ML-RPBE predicts that a (10-14) slab of rhombohedral C2ScTi (R-3m) has a RPBE-calculated nitrogen adsorption energy ΔE_N* of -1.32 eV.

ML-HSE06 + SOC predicts that a GaPSb (Sb fraction 0.3125)/InAlP (In fraction 0.3125) heterostructure on Si0.90625Ge0.09375(001) (remark: this method failed a lab check) has a conduction-band offset (In0.3125Al0.6875P minus GaP0.6875Sb0.3125) of -0.28 eV.

ML-r²SCAN+rVV10 gives amorphous In–Te–Sn–O (18.6 at.% In, 13.1 at.% Te, 4.7 at.% Sn and 63.6 at.% O) (remark: a learned potential made the glass) an elastic modulus (E) of 79 GPa.

ML-r2SCAN predicts that monoclinic Al9La5 (C2/m) (remark: without LO-TO splitting) has a highest-frequency Γ mode without LO–TO splitting of 330 cm⁻¹.

ML-HSE06 predicts that orthorhombic MgO4RhSc (Imma) has a predicted band-gap energy of 3.01 eV.

ML-r2SCAN gives a (100) slab of tetragonal Mg2NSnY (P4/mmm) a surface energy of 1.13 J m-2.

ML-HSE06 predicts that monoclinic PoRb3Se5Sm3 (Cm) (remark: 4f levels left out) has a predicted band-gap energy of 2.13 eV.

ML-HSE06 gives Be on Hg's site in Be14ZnHgTe16 (P-1) (remark: further charges may be stable) a (+/0) charge transition level above the VBM of 0.01 eV.

ML-r²SCAN+rVV10 gives amorphous Pb29Si28Al28Ge15 oxide (remark: a learned potential made the glass) a formation energy E_f of -2.49 eV per atom.

ML-r²SCAN+rVV10 predicts that tetragonal CdK2SiTe4 (I-42m) has a compression modulus of 22.5 GPa.

ML-r2SCAN gives amorphous FeNbSiB (atomic ratio Fe:Nb:Si:B = 67:13:6:14) (remark: a learned potential made the glass) a volumetric mass density of 7.45 g cm⁻³.

ML-r2SCAN gives hexagonal Mg3PY2 (P63/mmc) a shear modulus of elasticity of 32.7 GPa.

ML-HSE06 gives triclinic I2NbTe2 (P-1) a predicted band-gap energy of 1.27 eV.

ML-r²SCAN and r²SCAN+rVV10 gives monoclinic Te3Tl2Zr (P21/m) a high-frequency dielectric constant of 13.9.

ML-HSE06 gives a (001) slab of tetragonal BaBrI (P4/nmm) (from the bulk band edges) an E_vac − E_VBM of 7.28 eV.

ML-r²SCAN+rVV10 with HSE06 band edges gives Cl on Se's site in InGeSe (R-3m) (in the growth that favours it most) (remark: further charges may be stable) a defect formation energy with E_F halfway between the VBM and CBM of 0.59 eV.

ML-r²SCAN+rVV10 predicts that orthorhombic Ag2Cl5Pu (Pnma) has an E_form of -1.54 eV per atom.

ML-r2SCAN predicts that amorphous Mo57B29C14 (remark: a learned potential made the glass) has a volumetric mass density of 8.47 g cm⁻³.

ML-HSEsol predicts that tetragonal ordered Mg0.2Hg0.4Cd0.4O (I-4m2) has a predicted band-gap energy of 1.02 eV.

ML-r²SCAN+rVV10 gives copper(111) on top of magnesium diboride (10−11) (remark: this method failed a lab check) a separation work of 2.82 J m-2.

ML-r2SCAN gives Mg6SnSe5 (C2/m) a predicted band-gap energy of 0.34 eV.

ML-HSE06 gives Pm_Ca in olivine-type Ca2S4Si (remark: further charges may be stable; 4f levels left out) a (+/0) charge transition level above the VBM of 3.48 eV.

ML-r2SCAN predicts that a (101) slab of orthorhombic DyGe2Rh3 (Imma) has a H adsorption energy (r2SCAN) of -0.83 eV.

ML-r2SCAN gives monoclinic MgO3Rb4 (Cc) an ε_elec from r2SCAN of 3.02.

ML-HSE06 predicts that PdPtAuO4 (I4/mcm) has a predicted band-gap energy of 0.00 eV.

ML-r2SCAN gives a-ZrO2 with a crystalline Ta3NbC4 overlayer, with 7 O/nm² at the interface (remark: a learned potential made the glass) an unrelaxed W_sep of 2.87 J m-2.

ML-HSE06 predicts that a (001) slab of tetragonal Ca2O7W2 (I41/a) (from the bulk band edges) has an E_vac − E_VBM of 4.20 eV.

ML-r²SCAN+rVV10 predicts that titanium nitride (100)/monoclinic molybdenum dioxide (10-1) (remark: this method failed a lab check) has an ideal work of separation (W_sep) of 1.63 J m-2.

ML-r2SCAN gives a (010) slab of orthorhombic Al3HfSi (Cmcm) an E_vac − E_F of 4.20 eV.

ML-r2SCAN gives S dissolved in Cu at 750 K a free energy change per solute atom on segregation from the bulk to grain boundaries of -0.95 eV.

ML-HSE06 gives monoclinic Mg4PbSe9Sr3Zn (C2/c) a predicted band-gap energy of 2.50 eV.

ML-LAK predicts that Ta9NbIn4O26 (Cc) has an E_form of -2.69 eV per atom.